Q: What does ML-r²SCAN+rVV10 give for amorphous Sn50Si25Zr14In11 oxide (remark: a learned potential made the glass)?
A: The Young's modulus is 106 GPa.

Q: What does ML-r²SCAN give for a (001)-oriented monoclinic TcSi₂₃O₄₈ surface (C2, monoclinic)?
A: The ionization energy is 6.44 eV.

Task: estimate the ML-r²SCAN+rVV10 result for As/Se site exchange in monoclinic AsSe₂ (P2₁, monoclinic) (charge: 0).
Answer: energy to exchange two nearby atoms 0.93 eV

Task: estimate the ML-r²SCAN with HSE06 band edges result for interstitial H in AlN (Fm-3m) (in the growth that favours it most) (remark: further charges may be stable).
Answer: formation energy with Fermi level in mid gap 3.97 eV

Q: What does ML-r²SCAN+rVV10 give for the interface between Rh (001) and α-MoB-structured MoB (112) (remark: this method failed a lab check)?
A: The work of separation is 5.09 J/m².

Task: estimate the ML-r²SCAN+rVV10 result for a dilute Mn solute in Nb (R-3m).
Answer: heat of solution from its element 0.28 eV

Task: estimate the ML-r²SCAN result for orthorhombic Ca₃Zn₃Si₂ (Cmcm, orthorhombic).
Answer: estimated band gap 0.00 eV

Task: estimate the ML-HSEsol result for triclinic Ag₁₆InGa₁₅Te₁₆P₁₆ (P1, triclinic).
Answer: energy of formation -0.23 eV/atom